Calculated results with some random noise added

formula; space group; system; theory; remark; result
β-Ga2O3; -; Zn_Ga-Li_i pair; approximate HSE06; -; location of ε(+2/+1) above the valence band edge 0.41 eV
wurtzite AlN; -; complex of a B atom occupying an Al site and S on the N site; approximate HSE06; -; fixed-charge binding energy (q = -1) 1.72 eV
bixbyite In2O3; -; complex of substitutional Sn on the In site and a single F interstitial at nearest-neighbour separation; approximate HSE06; F_i can rearrange into a lower defect; binding energy for all-neutral constituents 1.95 eV
α-Al2O3; -; nearest-neighbour configuration of one O atom in an interstitial position and Hf occupying one Al site; approximate HSE06; the host may rearrange around Hf_Al–O_i(-2); position of the -1/-2 level above the VBM 7.59 eV
Sc2O3; Ia-3; interstitial Au diffusion, bixbyite, charge -1; approximate r2SCAN; In r2SCAN a form with the displaced host atom further from the guest, or the host further rearranged, lies up to 0.8 eV below the lowest compact form; migration energy (in all three dimensions) 1.98 eV
diamond-cubic Ge; Fd-3m; empty Ge lattice site immediately neighbouring one B atom in place of a host Ge atom; approximate HSE06; -; binding energy (Fermi level at the conduction band's bottom) -0.89 eV
rutile SnO2; -; extra, interstitial hydrogen atom beside tantalum on the tin site; approximate HSE06; -; binding energy (positive if they attract) (Fermi level at the conduction band's bottom) -0.38 eV
monoclinic HfO2; P21/c; Ca on Hf's site next to F on O's site; approximate HSE06; -; binding energy associated with Ca_Hf(-2) + F_O(+1) → Ca_Hf–F_O(-1) 0.88 eV
MgO; Fm-3m; B substituting for Mg as a nearest neighbour of the O vacancy; approximate HSE06; B_Mg–v_O can rearrange into a lower defect; +2/+1 charge-state transition energy above the VBM 3.87 eV
monoclinic ZrO2; -; complex of substitutional calcium on the zirconium sublattice and substitutional nitrogen on the oxygen sublattice; approximate HSE06; "the host may rearrange around Ca_Zr(0); the host may rearrange around N_O(+3)"; binding energy (positive if they attract) (Ca_Zr(0) + N_O(+3) → Ca_Zr–N_O(+3)) 2.93 eV
wurtzite GaN; -; Si on Ga's site next to Zn on Ga's site; approximate HSE06; -; pair binding energy (Si_Ga(+1) + Zn_Ga(-1) → Si_Ga–Zn_Ga(0)) 0.65 eV
ZnTe; -; Si_Zn-V_Zn pair with charge 0, zinc-blende; approximate HSE06; -; energy barrier for diffusion (excluding formation) (in all three dimensions) 1.81 eV